Within ML-DD-r2SCANH with spin-orbit coupling, SrCaB4O8 (R-3) is found to have an estimated energy gap of 9.36 eV.

Within ML-DD-r2SCANH with spin-orbit coupling, Zn2Ni5Pd3F20 (#2) is found to have an estimated energy gap of 4.87 eV.

Pb3Si2S7 (#36) was studied in ML-DD-RSH-CAM with spin-orbit coupling, where its estimated energy gap equals 2.72 eV.

Within ML-HSE06, Pt2ThS4 (#88) is found to have an estimated energy gap of 2.01 eV.